Approximate values: calculated results with some random noise added.

Modelling In_Ge or In_Si at the Si0.75Ge0.25/Si(110) interface (incorporated dose: 1.19x10^14 at/cm2) (remark: the alloy is an ordered stand-in) with approximate DFT-r2SCAN, one finds that the E_rel (Si site, Si0.75Ge0.25 interior, main interface site = 0) is 0.0 eV.
The approximate PBE0 ε(-1/0) − Ev for the complex formed by Li replacing Zn and a Zn-on-Ga antisite defect in indium gallium zinc oxide (P2/m, long-range-ordered alloy) is about 0.40 eV.
As for HfS2/In2Se3-oct bilayer (remark: this method failed a lab check: barrier for holes), the valence band offset of In2Se3-oct with respect to HfS2 with approximate r2SCAN+rVV10 with HSE06 band edges comes out at about 0.04 eV.
Going by approximate DFT-HSE06, the complex binding energy (positive if bound) for neutral defects for F on O's site next to a vacancy of O in Si2N2O (Cmc21) (remark: the host may rearrange around F_O(0)) should be about -0.03 eV.
Estimated maximum E_saddle among steps that move the dopant for Mo migration by the vacancy mechanism in Ti (P63/mmc, hcp, on Ti's site, paired with a vacancy of Ti) (approximate DFT-r2SCAN): 0.0 eV.
Note that the approximate r2SCAN+rVV10 interfacial cleavage energy for AgMg(110) on a MoSi-terminated Mo3Si(001) substrate is 2.44 J/m^2.
The approximate HSE06+SOC data give the ΦBn shift for Ga for Ge in the film (site 15, with 5 Ti, 2 Ge and 2 Si as neighbours) at a contact of amorphous Ti0.50(Si,Ge)0.50 on Si0.5Ge0.5, wide sample 4 as about 0.0 eV.
For the valence band offset of InAs with respect to In0.375Al0.625As0.125Sb0.875 for the InAs–In0.375Al0.625As0.125Sb0.875 heterointerface on a (001) GaSb substrate, the approximate HSE06+SOC value is about -0.5 eV.
The approximate DFT-r2SCAN functional places the migration energy along [0 0 1] for diffusion of interstitial As in disilicon dinitride oxide (Cmc21, orthorhombic, q = -1) at about 1.19 eV.
With the approximate DFT-HSE06 functional, the migration barrier for 3D percolation for He migration by the interstitial mechanism in C (Fd-3m, diamond-cubic, charge 0) works out to 2.29 eV.
